Surrogate-model predictions

When Li at an interstitial site as a nearest neighbour of Si substituting for Hf in monoclinic HfO2 is calculated with ML-estimated HSE06, the pair binding energy (Si_Hf(-1) + Li_i(+1) → Si_Hf–Li_i(0)) is 1.08 eV.